Surrogate-model predictions

At the surrogate HSE06 level, Be on Hf's site next to interstitial F in monoclinic HfO2 shows an energy released by the reaction Be_Hf(-2) + F_i(-1) → Be_Hf–F_i(-3) of 0.06 eV.